Approximate values from a learned model for real and hypothetical materials (not first-principles results):

Within ML-r2SCAN, Ag$_{4}$In$_{5}$Pd$_{18}$Te$_{16}$ [I$\bar{4}$3m] is found to have an elastic constant C$_{12}$ of 69 GPa.
In$_{4}$V$_{5}$Y [Imma] was studied in ML-r2SCAN, where its elastic constant C$_{12}$ equals 56 GPa.
Within ML-r2SCAN, NdAg2Sn2 [I4/mmm, No. 139] is found to have an elastic constant C$_{12}$ of 45 GPa.
In3P [Cmcm] was studied in ML-r2SCAN, where its elastic constant C$_{12}$ equals 32 GPa.
Within ML-r2SCAN, Ca$_{4}$Ga$_{3}$Pu$_{2}$Sr$_{2}$Zn$_{13}$ [C2] is found to have an elastic constant C$_{12}$ of 31 GPa.
Within ML-r2SCAN, B$_{3}$Co$_{6}$F$_{3}$In$_{3}$N$_{3}$Y$_{4}$ [Cmm2] is found to have an elastic constant C$_{12}$ of 82 GPa.
B$_{4}$ScW$_{3}$ [Imm2] was studied in ML-r2SCAN, where its elastic constant C$_{12}$ equals 177 GPa.
N$_{2}$RuSr$_{2}$ [I4/mmm] was studied in ML-r2SCAN, where its elastic constant C$_{12}$ equals 48 GPa.
Within ML-r2SCAN, Ga$_{3}$MgPd [Pm$\bar{3}$m] is found to have an elastic constant C$_{12}$ of 67 GPa.
Within ML-r2SCAN, Al4GaGeC2 [P-6m2] is found to have an elastic constant C$_{12}$ of 80 GPa.
Ge$_{5}$La$_{8}$Te [I$\bar{4}$] was studied in ML-r2SCAN, where its elastic constant C$_{12}$ equals 29 GPa.
Within ML-r2SCAN, Co$_{6}$NiTi$_{5}$ [Immm] is found to have an elastic constant C$_{12}$ of 114 GPa.
Ag$_{4}$Au$_{4}$La$_{3}$ [Immm] was studied in ML-r2SCAN, where its elastic constant C$_{12}$ equals 76 GPa.
Within ML-r2SCAN, Sr2Zn4GaAl3 [P-4m2] is found to have an elastic constant C$_{12}$ of 20 GPa.
Within ML-r2SCAN+rVV10, antimony telluride [R$\bar{3}$m] is found to have an elastic constant C$_{12}$ of 20 GPa.
Within ML-r2SCAN, Ca$_{3}$Rh$_{4}$Zn [R$\bar{3}$m] is found to have an elastic constant C$_{12}$ of 72 GPa.